## Gd2GeO5(001) surface (Pnma), from the bulk band edges
ML-r2SCAN results
valence band maximum below the vacuum level: 5.58 eV

## AlAgGeSe4(100) surface (I-4), from the bulk band edges
ML-r2SCAN+rVV10 results
valence band maximum below the vacuum level: 6.53 eV

## CaSe (Pnma), (001) surface, from the bulk band edges
ML-r2SCAN+rVV10 results
valence band maximum below the vacuum level: 4.83 eV

## BiAsS3(100) surface (Pnma), from the bulk band edges
ML-r2SCAN+rVV10 results
valence band maximum below the vacuum level: 5.65 eV

## HfSnO4 (P21212), (010) surface, from the bulk band edges
ML-r2SCAN+rVV10 results
valence band maximum below the vacuum level: 8.00 eV

## Pa3Cs3As4N2(0001) surface (P6_3/mmc), from the bulk band edges
ML-r2SCAN results
valence band maximum below the vacuum level: 1.72 eV

## W3Se2S4(01-11) surface (P3m1), from the bulk band edges
ML-r2SCAN results
valence band maximum below the vacuum level: 5.14 eV

## SrRhF5 (strontium rhodium fluoride) (C2/c), (110) slab, from the bulk band edges
ML-r2SCAN results
valence band maximum below the vacuum level: 6.24 eV

## BiGaTiS5 (bismuth gallium titanium sulfide) (P2_1/c), (001) slab, from the bulk band edges
ML-r2SCAN+rVV10 results
valence band maximum below the vacuum level: 6.19 eV

## AlN (aluminum nitride) (P6_3mc), (0001) slab, from the bulk band edges
ML-r2SCAN results
valence band maximum below the vacuum level: 6.43 eV

## Mg7Ir2S10 (R3m), (01-18) surface, from the bulk band edges
ML-HSE06 results
valence band maximum below the vacuum level: 5.26 eV

## Cd2BiInS5 (Cmc21), (010) surface, from the bulk band edges
ML-r2SCAN+rVV10 results
valence band maximum below the vacuum level: 6.39 eV